According to ML-r2SCAN with HSE06's shift, amorphous Hf59Fe41 oxynitride with 10% N (remark: a learned potential made the glass; this method failed a lab check) has an estimated optical band gap Eg from the Tauc plot of 3.79 eV.
At the ML-DFT (PBEsol) level, LaScSe2 (No. 166) shows a compression modulus of 84 GPa.
At the ML-r2SCAN with HSE06's shift level, amorphous Ge53Te47 (remark: a learned potential made the glass; this method failed a lab check) shows an estimated optical band gap Eg from the Tauc plot of 0.34 eV.
According to ML-r2SCAN0, Ba24Sr11LuO36 (No. 47) has a formation enthalpy of -2.81 eV atom⁻¹.
At the ML-r2SCAN meta-GGA level, NaTaWO6 (No. 46) shows a formation enthalpy of -2.65 eV atom⁻¹.
According to ML-HSE06 with spin–orbit coupling, the AlAsSb (Sb content 62.5%)–Si0.3125Ge0.65625Sn0.03125 heterointerface, strained to InP (001) (remark: this method failed a lab check) has a conduction-band edge of the second layer above that of the first layer of -0.54 eV.
At the ML-HSE06 hybrid DFT level, a (100)-oriented surface of K2Na2IrO4 (No. 14) (from the bulk band edges) shows a VBM depth below vacuum of 3.23 eV.
According to ML-HSE06 hybrid DFT, the point defect Zr_La in La2Cu2O5 (No. 84) (remark: further charges may be stable) has a trap level Et − Ev (0/+1) of 2.33 eV.